Surrogate-model predictions

Compound  Theory  Remark  Work of separation (WoS) [J/m^2]
Pt2Ge3(100)/MoSi2(101) interface  ML-r2SCAN+rVV10  -  2.95
Cu3Al(021)/As2Te3(100) interface  ML-r2SCAN+rVV10  this method failed a lab check: work of separation  1.13
CoGa(110)/LaCuO2(01-12) interface  ML-r2SCAN+rVV10  this method failed a lab check: work of separation  1.04
SrMg(110)/SrGa4(112) interface  ML-r2SCAN+rVV10  -  1.41